| formula | space group | method | result |
|---|---|---|---|
| LiTcO4 | P2_12_12, orthorhombic | ML-r2SCAN and HSE06 | birefringence 0.03 |
| Sc4GaGeCo2 | P-6m2, hexagonal | ML-r2SCAN | Debye-averaged speed of sound 3.3 km/s |
| YMg30VO32 | P4/mmm | ML-r2SCAN+U | Debye-averaged speed of sound 6.4 km/s |
| InAlSeS2 | Cmc2_1, orthorhombic | ML-r2SCAN+rVV10 | θD (from mean phonon frequency) 415 K |
| IrTc2O6 | P-31m, trigonal | ML-r2SCAN | E_coh per atom 5.4 eV/atom |
| Li3Sb | P6_3/mmc, hexagonal | ML-r2SCAN | Debye temperature θD 354 K |
| AgCu2ZnF8 | C2/m, monoclinic | ML-HSE06 | electronic zero-frequency reflectivity R(0) 0.07 |
| BaCaYTlSe4 | C2/c, monoclinic | ML-r2SCAN | magnetization M 0.00 μB per atom |